Estimates from a network trained on simulations for real and hypothetical materials.

ML-r2SCAN+rVV10 with HSE06 band edges run on AuAlTe₂ (space group Ibam), Al interstitial, under the most favorable growth conditions for the defect (remark: further charges may be stable) finished: formation energy ΔE_f with the Fermi level at the center of the bandgap = 2.4 eV
ML-r2SCAN on a learned potential's paths run on AcVO3 (space group Pm-3m), O migration by the vacancy mechanism, path: the easiest finished: migration energy barrier = 0.8 eV
ML-r2SCAN+rVV10 run on Nb (110)/OsO₂ (101) (rutile type) interface (remark: this method failed a lab check) finished: work of separation = 4.8 J/m^2
ML-DFT (r2SCAN) run on Hf2Ga on AlGaAs2(001) finished: interfacial energy = 0.3 J/m^2
ML-DFT (r2SCAN) run on PdGa/Ge (110) stack finished: interfacial energy = 0.8 J/m^2
ML-r2SCAN+rVV10 with HSE06 band edges run on Fd-3m Mg2GeO4(111) on Cmce BaB2Se6(001) finished: valence band step from BaB₂Se₆ to Mg₂GeO₄ = -2.6 eV
ML-r2SCAN+rVV10 with HSE06 band edges run on Pm3̄m VIr₃ (100)/P2₁/m ZrS₃ (001) interface (remark: this method failed a lab check) finished: Schottky barrier height for electrons = 0.1 eV
ML-DFT (r2SCAN) run on amorphous As62Y38 oxynitride with 9% N (remark: a learned potential made the glass) finished: formation energy per atom = -2.5 eV per atom
ML-r2SCAN and r2SCAN+rVV10 run on Cs₂Hg₃Se₄ (space group P6̄2c) finished: ε_s = 12
ML-hybrid DFT (HSE06) run on NaLiPdS₂ (space group Cmc2₁) finished: estimated band gap = 1.9 eV
ML-DFT (r2SCAN) run on Ca3Sr on amorphous HfO2 (remark: a learned potential made the glass; this method failed a lab check) finished: effective work function (EWF) = 3.2 eV
ML-r2SCAN+rVV10 run on amorphous Si46Y40Al14 oxide (remark: a learned potential made the glass) finished: density (d) = 3.7 g/cm^3